Surrogate-model predictions

When a P_N substitution paired with a H interstitial in BN (F-43m) is calculated with surrogate HSE06, the binding energy (positive if they attract) (between neutral defects) is 0.17 eV.
We ran ML-estimated HSE06 on the Cu_i defect next to Ga at a site normally held by O in monoclinic ZrO2 and found that its binding energy with the Fermi level at the conduction band's bottom is 0.73 eV.
We ran surrogate HSE06 on a single Ba atom replacing Ga in the first coordination shell of a single B atom replacing Ga in zinc-blende GaSb and found that its binding energy when E_F lies at the conduction band's bottom is 0.34 eV.
When a complex of Ge at a Si site and a Na_Si substitution in alpha-quartz SiO2 is calculated with ML-estimated HSE06 (remark: shallow levels aren't counted), the 0/-1 thermodynamic level (from VBM) is 2.02 eV.
We ran estimated HSE06 on Ba on Hf's site next to Mo on Hf's site in monoclinic HfO2 (P21/c) (remark: shallow levels aren't counted) and found that its transition level for +3/+2 relative to the VBM is 0.17 eV.
When B on Al's site next to Y on Al's site in θ-Al2O3 is calculated with ML-predicted HSE06, the binding energy (positive if they attract) (B_Al(+1) + Y_Al(0) → B_Al–Y_Al(+1)) is 0.58 eV.
We ran estimated HSE06 on Fe in place of one Ti atom beside Cu replacing a Ti atom in tetragonal SrTiO3 (remark: shallow levels aren't counted) and found that its E_C − ε(-4/-5) is 0.08 eV.
We ran ML-estimated r2SCAN on Nb_Mg bound to a nearest-neighbour Mg vacancy in the +1 charge state in MgO (rock-salt) and found that its long-range migration barrier is 3.57 eV.
When K occupying one C site paired with substitutional As on the C site at nearest-neighbour distance in 4H-SiC (P63mc) is calculated with ML-HSE06 (remark: shallow levels aren't counted), the ε(+2/+1) − E_V is 1.06 eV.
We ran ML-HSE06 on B on Al's site next to Sn on Al's site in wurtzite AlN and found that its neutral-state association energy is 0.48 eV.
When Ca on the Y site next to Zn in place of one Y atom in bixbyite Y2O3 is calculated with ML-estimated HSE06, the binding energy of the neutral pair is 0.96 eV.
We ran ML-predicted HSE06 on the Ca_Zn-Sc_Ga pair in crystalline InGaZnO4, with Ga and Zn ordered in rows and found that its binding energy (Fermi level at the valence band's top) is 0.04 eV.